Neural-network predictions for materials that may not exist (not calculations):

At the ML-r²SCAN level, Ti3CaBa6N2 (space group #65) shows a Poisson ratio of 0.28. At the ML-r²SCAN level, Zr2AuNaF11 (space group #2) shows a Poisson ratio of 0.28. According to ML-r²SCAN, CaCo2Ge2 (space group I4/mmm) has a Poisson ratio of 0.22. According to ML-r²SCAN, Pt8Pd2Co (space group #26) has a Poisson ratio of 0.36. According to ML-r²SCAN, AlPd3Ag (space group #2) has a Poisson ratio of 0.36. According to ML-r²SCAN, Ni3ReFe4Cr5C11 (space group #187) has a Poisson ratio of 0.24. According to ML-r²SCAN, Rh2NiY3 (space group #123) has a Poisson ratio of 0.35. At the ML-r²SCAN level, Mg5Si3GeAs8 (space group #143) shows a Poisson ratio of 0.29. At the ML-r²SCAN level, TiNa2Se3 (space group #12) shows a Poisson ratio of 0.24. According to ML-r²SCAN, Sr3P2O8 (space group #166) has a Poisson ratio of 0.28. According to ML-r²SCAN, Hf2Zn25Ga12Si3Ni18 (space group #157) has a Poisson ratio of 0.33. At the ML-r²SCAN level, Ga2CaBaF10 (space group #139) shows a Poisson ratio of 0.30. At the ML-r²SCAN level, Ni2Sc3Ge4 (space group #12) shows a Poisson ratio of 0.27. At the ML-r²SCAN level, Pd5Ti6Ta9 (space group #187) shows a Poisson ratio of 0.34. According to ML-r²SCAN+U, MnGaIrO6 (space group P42nm) has a Poisson ratio of 0.30. At the ML-r²SCAN level, Sn3CoGaZn2Ba5 (space group #189) shows a Poisson ratio of 0.28. According to ML-r²SCAN+U, NiZnP2O7 (space group #2) has a Poisson ratio of 0.29. At the ML-r²SCAN level, Cs6Hf3Zr3Ge2Au3C3 (space group #15) shows a Poisson ratio of 0.27. According to ML-r²SCAN+rVV10, Sn10ZrY8La (space group #1) has a Poisson ratio of 0.27. At the ML-r²SCAN level, CuRh2Ni (space group #99) shows a Poisson ratio of 0.30. At the ML-r²SCAN level, Ti5Si3 (space group #193) shows a Poisson ratio of 0.22. At the ML-r²SCAN level, AsHS2 (space group #9) shows a Poisson ratio of 0.25. At the ML-r²SCAN level, Ru6Sc3Zr6Ba8N11 (space group #47) shows a Poisson ratio of 0.29. At the ML-r²SCAN level, Pd7Hf (space group #139) shows a Poisson ratio of 0.34.